Machine-learning estimates, not calculations

At the ML-estimated r²SCAN+rVV10 level, a Pm-3m LaZn(110)/Pm-3m K<sub>3</sub>AuO(110) junction (remark: this method failed a lab check: work of separation) shows an interface separation energy of 1.3 J/m^2. According to ML-estimated r²SCAN+rVV10, a R-3m As(0001)/F-43m AlP(111)B junction (remark: this method failed a lab check: work of separation) has an interface separation energy of 0.36 J/m^2. According to ML-estimated r²SCAN+rVV10, a Fm-3m HfN(100)/R-3m RbNdS<sub>2</sub>(10-14) junction (remark: this method failed a lab check: work of separation) has an interface separation energy of 0.78 J/m^2. At the ML-estimated r²SCAN+rVV10 level, a Fm-3m Au(111)/P6<sub>4</sub>22 TaSi<sub>2</sub>(0001) junction shows an interface separation energy of 2.72 J/m^2. According to ML-estimated r²SCAN+rVV10, P2/c LuTaO4(010) on I41/a SrWO4(112) has an interface separation energy of 1.08 J/m^2. According to ML-estimated r²SCAN+rVV10, a P6<sub>3</sub>/mmc Ho(0001)/P4/ncc Sr<sub>3</sub>SiO<sub>5</sub>(101) junction (remark: this method failed a lab check: work of separation) has an interface separation energy of 1.92 J/m^2. According to ML-estimated r²SCAN+rVV10, Im-3m Ta(100) on P-3m1 SrMg2Bi2(0001) (remark: this method failed a lab check: work of separation) has an interface separation energy of 1.78 J/m^2. At the ML-estimated r²SCAN+rVV10 level, a P6<sub>3</sub>/mmc Ta<sub>2</sub>GaC(0001)/F-43m AgI(111)B junction (remark: this method failed a lab check: work of separation) shows an interface separation energy of 2.11 J/m^2.